crystalline Ni3Ti on amorphous HfO2 with 4.5 O/nm² between them was studied in ML-DFT (r2SCAN) (remark: a learned potential made the glass), where its unrelaxed work of adhesion equals 3.91 J/m2.